Output of a DFT surrogate (not calculations):

Calculations on triclinic C6H5BrN2O2 [P-1, no. 2] with ML-r²SCAN+rVV10 yield an elastic constant (C33) of 28 GPa. Calculations on Mg2CoNbO6 [Cm] with ML-r2SCAN yield a hole Frohlich coupling of 4.0.